Rough figures, taken from calculations and perturbed at random

Within approximate HSE06, the C_O-Sr_Hf pair in ferroelectric orthorhombic HfO2 is found to have a fixed-charge binding energy (q = 0) of 1.59 eV.

Sc on the Si sublattice and Be at a site normally held by Si side by side in 4H-SiC (P63mc) was studied in approximate HSE06 (remark: Be_Si–Sc_Si can rearrange into a lower defect), where its binding energy associated with Be_Si(0) + Sc_Si(0) → Be_Si–Sc_Si(0) equals 0.73 eV.

Within approximate r2SCAN, Ge_i carrying total charge 0 in litharge-type SnO is found to have a migration energy (within the (0 0 1) plane) of 0.19 eV.

Within approximate HSE06, the F_N-F_i complex in wurtzite GaN (P63mc) (remark: F_i can rearrange into a lower defect) is found to have a binding energy when E_F lies at mid-gap of 3.02 eV.

A single Al vacancy as a nearest neighbour of substitutional Cl on the O site in alpha-Al2O3 was studied in approximate HSE06 (remark: Cl_O–v_Al can rearrange into a lower defect; v_Al can rearrange into a lower defect), where its pair binding energy (Cl_O(+1) + v_Al(-3) → Cl_O–v_Al(-2)) equals 3.19 eV.

Within approximate r2SCAN, diffusing Ge interstitials with charge +2 in zinc-blende AlAs is found to have a migration barrier (in all three dimensions) of 1.33 eV.

The V_O-V_O pair in monoclinic ZrO2 (P21/c) was studied in approximate HSE06, where its -1/-2 charge-state transition energy above the VBM equals 5.05 eV.

Within approximate HSE06, interstitially diffusing Ca with charge +2 in ZnS (F-43m) (zinc-blende) is found to have a migration enthalpy (in all three dimensions) of 1.48 eV.